Surrogate-model predictions for real and hypothetical materials (not calculations)

We ran ML-r2SCAN on the (310) face of TiIr5 in C2/m and found that its vacuum work function is 5.1 eV. We ran ML-r2SCAN on the (112) surface of Ca2Au4Ga3Al in P-4m2 and found that its vacuum work function is 3.9 eV.